Output of a DFT surrogate for materials that may not exist (not first-principles results).

Cs3LaBr6 [C2/c] by ML-r²SCAN+rVV10 => effective mass (holes) 8.8 m₀
intermetallic Ni3In2Ga (10-12) [P6/mmm, no. 191] by ML-PBEsol => WF 4.41 eV
Cu2MgSiTeS3 [Cm, no. 8] by ML-r²SCAN+rVV10 => α_V/3 at 300 K 8.1 ppm/K
CdGa4P4S [R3m, no. 160], C substituting for P by ML-r²SCAN with HSE06 band edges (remark: further charges may be stable) => trap level E_t − E_v (0/1-) 0.05 eV
La2MoO5 (lanthanum molybdenum oxide) [Pm-3, no. 200] by ML-r²SCAN+rVV10 => κ_L (avg., isotopically pure, 300 K, r2SCAN-BTE) 5.0 W m-1 K-1
Sr3InMn2O9 (strontium indium manganese oxide) [P1, no. 1] by ML-r2SCAN => E_f -2.40 eV atom⁻¹
magnesium orthostannate (Mg2SnO4) [Pnma, no. 62], Al substituting for Sn, Δμ at the growth limit of lowest defect ΔH_f by ML-r²SCAN with HSE06 band edges (remark: further charges may be stable) => defect formation energy at mid-gap 1.09 eV
Ru(10-11)/monolayer PtS2 contact by ML-r²SCAN+rVV10 => energy per unit area to separate the interface into unrelaxed slabs 2.52 J m-2
CuHgPtO4 (copper mercury platinum oxide) [Imma, no. 74] by ML-r2SCAN => E_f -0.60 eV atom⁻¹
amorphous 62.6Ta2O5·37.4ZrO2 by ML-r²SCAN with HSE06's shift (remark: a learned potential made the glass; this method failed a lab check) => estimated Tauc bandgap E_g 4.70 eV
amorphous Ta56Si44 oxynitride with 11% N by ML-r2SCAN (remark: a learned potential made the glass) => formation energy -2.68 eV atom⁻¹
crystalline Mo3NbN4 on an amorphous Al2O3 substrate, interfacial oxygen 7 nm⁻² by ML-r2SCAN (remark: a learned potential made the glass) => work per unit area to separate the interface without relaxation 2.97 J m-2
TaV2/BP(001) by ML-r²SCAN with HSE06 band edges (remark: this method failed a lab check) => Schottky barrier height for electrons 0.95 eV
zinc chloride (ZnCl2) [R-3m, no. 166] by ML-PBEsol+U => static relative permittivity 8.2
Y dissolved in Cu at 850 K by ML-r2SCAN => grain-boundary segregation free energy ΔG_seg -1.40 eV
ordered TiSn0.25Si0.75 [P21/m, no. 11], Si diffusion via vacancies, path: the easiest by ML-r²SCAN on a learned potential's paths => activation barrier for hopping 0.92 eV